Estimates, from a fitted model

For each compound: ML-estimated bandgap [eV]; ML-estimated Vickers hardness [GPa]; ML-estimated Young's modulus [GPa]; ML-estimated enthalpy of formation from the elements [eV per atom]
Ba0.96Zn0.04In2Se4 | 2.6 1.65 41.3 -1.2
Cl6Cs2Ho0.7La0.3Na | 7.0 0.80 27.2 -2.5
AlAs0.26Sb0.74 | 1.6 4.36 82 -0.34
VCl(IO4)2 | 2.7 2.19 39.0 -0.74
In1.5Ga0.5HgSe4 | 1.6 1.73 45.1 -0.57
B1.2La1.8AsS5F2 | 3.0 2.90 55 -1.9
Mn0.1Zn0.9GeN2 | 2.8 13.4 234 -0.39
CsBr2F | 2.8 0.52 14.0 -1.5